Values estimated by a neural network (not calculations):

With ML-r2SCAN, we obtain for K₂CuSn₂(SH)S₃ (Pmc2₁) a lead of parallel spins over the best other order of -5 meV per magnetic atom.

Calculations on La₃FeSnS₇ (P6₃) with ML-r2SCAN shifted to the HSE06 gap yield an efficiency of an ideal solar cell 0.5 μm thick by direct absorption of 23.5 %.

With ML-r2SCAN+rVV10 with HSE06 band edges, we obtain for LiCl(100) on top of CaF₂(110) a conduction offset (film less substrate) of 0.68 eV.

Calculations on a neutral vacancy on the nitrogen sublattice in BaH₁₃C₂₁S₂N₃ (P1̄) with ML-r2SCAN+rVV10 yield a change of the net moment by a vacancy of 0.983 μB.

With ML-r2SCAN shifted to the HSE06 gap+SOC, we obtain for Bi₆MgO₄(AsO₄)₄ (P1̄) a refractive index at long wavelengths of 2.10.

With ML-r2SCAN+SOC, we obtain for Sr₂Lu₂O₅ (P4/mmm) a valence spin splitting coefficient α of 0.0000 eV Å.

Calculations on C(XeF₂)₃(AsF₆) (P2₁) with ML-HSE06 yield an estimated least direct gap with spin-orbit coupling of 4.42 eV.

With ML-r2SCAN, we obtain for BaCuInF7 (C2/c) (at 300 K) a lattice thermal conductivity of 1.35 W/(m K).

With ML-r2SCAN shifted to the HSE06 gap, we obtain for CuMgGe₃N₅ (C2) a birefringence at long wavelengths of 0.059.

With ML-r2SCAN, we obtain for ScHfTi₂Ge₂ (I4mm) an elastic constant (C33) of 247 GPa.

Calculations on ordered Ta₀.₅Nb₀.₅ZnPt₃Au₃ (P4/nmm) with ML-optB86b-vdW yield a net moment of 0.000 μB per atom.

Calculations on Pd4Cu3Ga (I4/mmm) with ML-r2SCAN yield an interband ε2 (5 eV) of 5.53.